Properties predicted by machine learning for known or invented materials (not calculations).

Within ML-r2SCAN+rVV10, amorphous Pt63Ti37 oxide (remark: a learned potential made the glass) is found to have a mass density ρ_m of 6.62 g/cm³.

Within ML-r2SCAN+rVV10, amorphous Ga61Ta23Al16 oxide (remark: a learned potential made the glass) is found to have a mass density ρ_m of 5.71 g/cm³.

Within ML-r2SCAN+rVV10, HfYOxNy glass (Hf:Y = 55:45, O:N = 95:5) (remark: a learned potential made the glass) is found to have a mass density ρ_m of 7.60 g/cm³.

Within ML-r2SCAN+rVV10, B0.5Sn0.3P0.2O1.85 glass (remark: a learned potential made the glass) is found to have a mass density ρ_m of 3.51 g/cm³.

Within ML-r2SCAN+rVV10, HfLaOxNy glass (Hf:La = 70:30, O:N = 82:18) (remark: a learned potential made the glass) is found to have a mass density ρ_m of 8.50 g/cm³.

Within ML-r2SCAN+rVV10, AlSiHfOxNy glass (Al:Si:Hf = 61:30:9, O:N = 23:77) (remark: a learned potential made the glass) is found to have a mass density ρ_m of 3.91 g/cm³.

Within ML-r2SCAN, Al0.32Fe0.22Nb0.04B0.42 glass (remark: a learned potential made the glass) is found to have a mass density ρ_m of 4.78 g/cm³.

NbTaOxNy glass (Nb:Ta = 55:45, O:N = 57:43) was studied in ML-r2SCAN+rVV10 (remark: a learned potential made the glass), where its mass density ρ_m equals 6.72 g/cm³.

Ge0.67Se0.33 glass was studied in ML-r2SCAN+rVV10 (remark: a learned potential made the glass), where its mass density ρ_m equals 4.95 g/cm³.

Within ML-r2SCAN+rVV10, Zn0.64Sn0.34In0.02O1.35 glass (remark: a learned potential made the glass) is found to have a mass density ρ_m of 6.12 g/cm³.

Within ML-r2SCAN+rVV10, Ti0.58Si0.42O2 glass (remark: a learned potential made the glass) is found to have a mass density ρ_m of 3.03 g/cm³.

Ga0.21Ge0.21Sb0.07Se0.51 glass was studied in ML-r2SCAN+rVV10 (remark: a learned potential made the glass), where its mass density ρ_m equals 4.91 g/cm³.